Machine-learning estimates, not calculations

Formula & Method & Remark & Ideal work of separation [J/m^2] \\
\hline
Ba$_2$Nb$_5$O$_9$ (001) deposited on AlTi$_4$N$_3$ (0001) & ML-estimated r2SCAN+rVV10 & - & 2.52 \\
P4/mmm MnIr(110) on Pm-3m VRh3(111) & ML-estimated r2SCAN+rVV10 & - & 4.88 \\
YF$_3$ (111) deposited on InSb (110) & ML-estimated r2SCAN+rVV10 & - & 0.48 \\
Tl(0001) on LaGaO3(100) (orthorhombic perovskite structure) & ML-estimated r2SCAN+rVV10 & this method failed a lab check: a work of adhesion's change between two substrates & 0.62 \\
LaZn (110) deposited on Nb$_3$Te (110) & ML-estimated r2SCAN+rVV10 & - & 3.2 \\
YSi (111) deposited on Ni$_2$Si (100) & ML-estimated r2SCAN+rVV10 & - & 3.24 \\
Os (10$\bar{1}$1) deposited on tetragonal HfO$_2$ (100) & ML-estimated r2SCAN+rVV10 & this method failed a lab check: work of separation & 2.32 \\
P4132 Ta3Al2C(100) on I41/amd Zr9S2(001) & ML-estimated r2SCAN+rVV10 & - & 4.46 \\
YN (100) deposited on ZnSb$_2$O$_6$ (100) & ML-estimated r2SCAN+rVV10 & - & 1.68 \\
δ-NbN (100) deposited on PtGeSe (010) & ML-estimated r2SCAN+rVV10 & this method failed a lab check: work of separation & 1.64 \\
Au (111) deposited on CuGaS$_2$ (110) & ML-estimated r2SCAN+rVV10 & this method failed a lab check: work of separation & 0.9 \\
K2PtCl4 (001) deposited on BAs (110) & ML-estimated r2SCAN+rVV10 & - & 0.17 \\
RuB$_2$ (001) deposited on IrSi (010) & ML-estimated r2SCAN+rVV10 & - & 3.64 \\
MgB$_9$N (10$\bar{1}$1) deposited on TiO$_2$ (101) [I4$_1$/amd] & ML-estimated r2SCAN+rVV10 & - & 2.32 \\
lithium metasilicate-type Li$_2$SiO$_3$ (100) with a Zn (0001) overlayer & ML-estimated r2SCAN+rVV10 & this method failed a lab check: a work of adhesion's change between two substrates & 0.48 \\
HoHg (110) deposited on Co$_2$B (211) & ML-estimated r2SCAN+rVV10 & - & 3.11 \\
P-6m2 ZrTe(10-10) on P-3m1 CaMg2As2(0001) & ML-estimated r2SCAN+rVV10 & this method failed a lab check: work of separation & 0.53 \\
B-terminated rhenium diboride-type ReB$_2$ (0001) with a CuAu (101) overlayer & ML-estimated r2SCAN+rVV10 & this method has passed no lab check, and failed one on pairs that react & 2.05 \\
Ac$_2$O$_3$ (0001) deposited on PbBr$_2$ (001) & ML-estimated r2SCAN+rVV10 & - & 0.66 \\
AuSn (10$\bar{1}$0) deposited on ZrTe$_3$ (001) & ML-estimated r2SCAN+rVV10 & - & 0.56 \\
Pnma Ca2SiO4(110) on P63mc ZnO(10-10) & ML-estimated r2SCAN+rVV10 & - & 1.07 \\
P63/mmc Ru(0001) on Fd-3m YIr2(111) & ML-estimated r2SCAN+rVV10 & - & 4 \\
Pb (100) deposited on SrCO$_3$ (101) & ML-estimated r2SCAN+rVV10 & this method failed a lab check: work of separation & 0.34 \\
SrMg (100) deposited on Ba$_3$In$_2$O$_6$ (001) & ML-estimated r2SCAN+rVV10 & this method failed a lab check: work of separation & 1.58 \\